Predictions of a model fitted to DFT for materials that may not exist (not first-principles results).

compound & symmetry & system & method & remark & result \\
\hline
Ba2MnF6 & P-3m1 & - & ML-r2SCAN+U & - & hole effective mass m_h* 20.7 mₑ \\
amorphous Sn88Ge12 oxide & - & - & ML-r2SCAN+rVV10 & a learned potential made the glass & Young's modulus E 120 GPa \\
Ga & Fm-3m & dilute Mo solute & ML-r2SCAN meta-GGA & - & enthalpy of dissolution of the solute from its elemental form 0.18 eV \\
YZr11Fe4Cu4 & Cm & - & ML-r2SCAN meta-GGA & - & free-carrier plasma frequency 1.81 eV \\
Hg2Co3RhS8 & P4332 & - & ML-r2SCAN meta-GGA & - & formation energy from the elements -0.46 eV/atom \\
(023)-oriented HfVPd2 surface & Cmcm & - & ML-r2SCAN meta-GGA & - & specific surface energy 1.92 J/m2 \\
Sr3ScInSb4 & Cm & (601) surface & ML-r2SCAN meta-GGA & - & specific surface energy 0.53 J/m2 \\
Mg8Rh2Au3 & C2/m & paired Au-on-Rh and Rh-on-Au antisites, charge: 0 & ML-r2SCAN meta-GGA & - & close anti-site pair energy -0.03 eV \\
(001)-oriented Nb3Al5 surface & C2/m & - & an ML model of the study of adsorption in HSE06 (starting from r2SCAN's structures) & - & HSE06 adsorption energy of CO -1.31 eV \\
Zr6V6Zn2GaSi3 & P4/nmm & - & ML-r2SCAN meta-GGA & - & formation energy from the elements -0.52 eV/atom \\
As & R-3m & dilute solid solution of ruthenium & ML-r2SCAN+rVV10 & - & enthalpy of dissolution of the solute from its elemental form 0.83 eV \\
Ba3UO6 & R-3 & (01-12) surface & ML-r2SCAN+rVV10 & - & ionization potential 3.77 eV \\
KTaO3/BiYO3 heterostructure grown on SrTiO3(001) & - & - & an ML model of a dielectric-dependent hybrid with spin–orbit coupling & this method failed a lab check & valence band step from BiYO3 to KTaO3 -1.34 eV \\
a-As0.88Te0.12 & - & - & ML-r2SCAN+rVV10 & a learned potential made the glass & density 4.94 g/cc \\
ordered Al0.25Ga0.75AsO4 & C2/c & - & ML-r2SCAN+U & without LO-TO splitting & top zone-centre optical mode 980 cm-1 \\
Cs2HgSiTe4 & P2/c & temperature: 300 & ML-r2SCAN+rVV10 & - & isotropic average of the lattice thermal conductivity tensor at 300 K without isotopic disorder (phonon Boltzmann equation, r2SCAN meta-GGA) 0.247 W/m-K \\
MgFe3Ce8O16 & P-4m2 & - & ML-HSE06, on the structure from r2SCAN+U & - & electronic dielectric constant 4.61 \\
tetragonal ZrO2(100)/tetragonal InGaP2(100) [zincblende (110)] heterojunction & - & - & ML-r2SCAN+rVV10 with HSE06 band edges & - & valence band step from InGaP2 to ZrO2 -3.37 eV \\
Nb4MnRu3 & P4/mmm & Nb and Ru on each other's sites, charge: 0 & ML-r2SCAN meta-GGA & - & close anti-site pair energy 0.40 eV \\
(112)-oriented Zn3VS4 surface & I4/mmm & - & ML-r2SCAN+U & - & ionization potential 4.90 eV \\
(111)-oriented ordered SrSnSb0.5P1.5 surface & P4/nbm & - & ML-r2SCAN+rVV10 & - & specific surface energy 0.62 J/m2 \\
MoSr on amorphous HfO2 & - & - & ML-r2SCAN meta-GGA & a learned potential made the glass; this method failed a lab check & effective work function (EWF) 3.27 eV \\
hexagonal MnTe(11-20)/tetragonal CuGaSe2(110) heterojunction & - & - & ML-r2SCAN+rVV10 with HSE06 band edges & - & valence band step from CuGaSe2 to MnTe 0.42 eV \\
K2CuTaS4 & Fddd & - & ML-HSEsol & without LO-TO splitting & top zone-centre optical mode 454 cm-1 \\
orthorhombic ThSe2(001) deposited on orthorhombic KNbO3(010) & - & - & ML-r2SCAN+rVV10 & this method failed a lab check & interfacial work of separation 1.13 J/m2 \\
Th7VC8 & Fm-3m & - & ML-r2SCAN meta-GGA & - & estimated VBM–CBM gap 0.00 eV \\
ScCuGe & P63mc & - & ML-r2SCAN meta-GGA & - & bulk modulus 110 GPa \\
β-Al0.75Ga1.25O3/β-AlGaO3 on β-Al0.5In0.25Ga1.25O3(−201) & - & - & an ML model of a dielectric-dependent hybrid with spin–orbit coupling & this method failed a lab check & valence band step from β-AlGaO3 to β-Al0.75Ga1.25O3 0.07 eV \\
Zr5Sn2Si2 & Cmce & - & ML-r2SCAN meta-GGA & - & bulk modulus 116 GPa \\
Tm2Te5O13 & P-1 & - & ML-r2SCAN+rVV10 & 4f levels left out & estimated VBM–CBM gap 3.36 eV \\
Ba2ZnBe2 & P4/mbm & - & ML-r2SCAN meta-GGA & - & estimated VBM–CBM gap 0.00 eV \\
NiWO4 & C2/m & W and Ni on each other's sites, charge: 0 & ML-r2SCAN+U & - & close anti-site pair energy 4.60 eV \\